Learned estimates of DFT results

Within ML-r2SCAN+U, orthorhombic Cu2SrSO6 in Ibca is found to have a shear modulus of 43.1 GPa.

Within ML-r²SCAN, orthorhombic Mg2Au8In in Immm is found to have a shear modulus of 22.5 GPa.